Co<sub>2</sub>Te<sub>2</sub>O<sub>5</sub> [P-1] / ML-r²SCAN+U and HSE06 / position of the strongest infrared absorption band 579 1/cm
BeSnN<sub>2</sub> (beryllium tin nitride) [Pna2<sub>1</sub>] / ML-DFT (r2SCAN) / position of the strongest infrared absorption band 657 1/cm
As<sub>2</sub>Ba<sub>3</sub> [R-3m] / ML-r²SCAN+rVV10 and r²SCAN / position of the strongest infrared absorption band 113 1/cm
BaNb2O6 [C2/m] / ML-r²SCAN+U and HSE06 / position of the strongest infrared absorption band 505 1/cm
RbMnO<sub>5</sub>P [P2<sub>1</sub>2<sub>1</sub>2<sub>1</sub>] / ML-r²SCAN+U and HSE06 / position of the strongest infrared absorption band 918 1/cm
Ba6ZrS8 [Fm-3m] / ML-r²SCAN+rVV10 and r²SCAN / position of the strongest infrared absorption band 172 1/cm
Cs<sub>3</sub>Ga<sub>2</sub>F<sub>9</sub> (cesium gallium fluoride) [P6<sub>3</sub>/mmc] / ML-DFT (r2SCAN) / position of the strongest infrared absorption band 486 1/cm
Ta<sub>2</sub>Pd<sub>3</sub>Se<sub>8</sub> (tantalum palladium selenide) [Pbam] / ML-DFT (r2SCAN) / position of the strongest infrared absorption band 220 1/cm
PaBr<sub>5</sub> (protactinium bromide) [C2/c] / ML-r²SCAN+rVV10 and r²SCAN / position of the strongest infrared absorption band 207 1/cm
GeSi<sub>2</sub>Se<sub>6</sub> [P-4n2] / ML-r²SCAN+rVV10 and r²SCAN / position of the strongest infrared absorption band 389 1/cm
CaSb<sub>2</sub>O<sub>6</sub> [P-31m] / ML-DFT (r2SCAN) / position of the strongest infrared absorption band 507 1/cm
CaBaB<sub>2</sub>TeO<sub>8</sub> [P2<sub>1</sub>/c] / ML-DFT (r2SCAN) / position of the strongest infrared absorption band 1219 1/cm
BaBe2N2 [I4/mcm] / ML-DFT (r2SCAN) / position of the strongest infrared absorption band 788 1/cm
Ba<sub>4</sub>N<sub>2</sub>Se [Cmcm] / ML-DFT (r2SCAN) / position of the strongest infrared absorption band 136 1/cm
MgMnO2 [P-1] / ML-DFT (r2SCAN) / position of the strongest infrared absorption band 327 1/cm
Fe<sub>2</sub>Ga<sub>2</sub>In<sub>3</sub>Ac<sub>3</sub>S<sub>14</sub> [P1] / ML-r²SCAN and HSE06 / position of the strongest infrared absorption band 242 1/cm
orthorhombic perovskite VScO<sub>3</sub> / ML-r²SCAN+U and HSE06 / position of the strongest infrared absorption band 464 1/cm
Mg2Se3S [Pm] / ML-DFT (r2SCAN) / position of the strongest infrared absorption band 242 1/cm
GdTeCl [P6<sub>3</sub>mc] / ML-r²SCAN+rVV10 and r²SCAN / position of the strongest infrared absorption band 146 1/cm
ZrNF [Cmc2<sub>1</sub>] / ML-r²SCAN+rVV10 and r²SCAN / position of the strongest infrared absorption band 454 1/cm
Fe<sub>3</sub>RhF<sub>7</sub> (iron rhodium fluoride) [Cm] / ML-PBEsol+U / position of the strongest infrared absorption band 399 1/cm
Zn<sub>4</sub>Cu<sub>3</sub>Ni<sub>3</sub>O<sub>10</sub> (zinc copper nickel oxide) [P3] / ML-r²SCAN and HSE06 / position of the strongest infrared absorption band 398 1/cm
CdCu2SiGe2Se2S4 [P2_12_12_1] / ML-DFT (r2SCAN) / position of the strongest infrared absorption band 454 1/cm
Bi<sub>2</sub>Ge<sub>2</sub>O<sub>7</sub> [P1] / ML-r²SCAN and HSE06 / position of the strongest infrared absorption band 677 1/cm